# Machine-learning estimates for real and hypothetical materials

[ML-r²SCAN+rVV10 with HSE06 band edges] P213 RhSi(100) contact to I-42d SiO2(110) (remark: this method failed a lab check): Schottky barrier to the conduction band = 3.55 eV
[ML-r²SCAN+rVV10 with HSE06 band edges] Im-3m Ta(110) contact to R-3m RbLaS2(10-14), fit 2 (remark: this method failed a lab check): Schottky barrier to the conduction band = 0.34 eV
[ML-DFT-HSE06] GaZn2Si4As (C2/m): estimated bandgap = 0.65 eV
[ML-r²SCAN+rVV10 with HSE06 band edges] BiOBr monolayer/Pt(110) (remark: this method failed a lab check): Schottky barrier to the conduction band = -0.24 eV
[ML-DFT-r2SCAN] ThZn3Fe3Ir2Rh4 (Imma): compression modulus = 189 GPa
[ML-r²SCAN+rVV10] K4CaBr6 (R-3c) (remark: without LO-TO splitting): highest optical phonon frequency at Γ = 205 cm^-1
[ML-r²SCAN+rVV10] P63/mmc Ru(0001) with a P-3m1 CaMg2Bi2(0001) overlayer (remark: this method failed a lab check): W_sep = 2.20 J/m^2
[ML-DFT-r2SCAN] Pa3Nb2Cr4B18 (Immm): plasma energy = 2.65 eV